Within ML-DFT (r2SCAN), Er5Ga4Ge10 [P4/mbm] is found to have an atomic volume of 19.7 Å3/atom.